Compound & Symmetry & System & Method & Formation energy E_f [eV] \\
\hline
Al4AuAg3La2 & #115 & neutral La-site vacancy (V(La)), La-rich conditions & ML-DFT-r2SCAN & 4.1 \\
zirconium(IV) nitride & #220 & neutral Zr-site vacancy (V(Zr)), Zr-rich conditions & ML-DFT-r2SCAN & 8.5 \\
Ga4Na2S3 & #12 & neutral Ga-site vacancy (V(Ga)), Ga-rich conditions & ML-DFT-r2SCAN & 0.7 \\
SnFeTl2Te4 & #121 & neutral Te-site vacancy (V(Te)), Te-rich conditions & ML-r2SCAN+rVV10 & 1.4 \\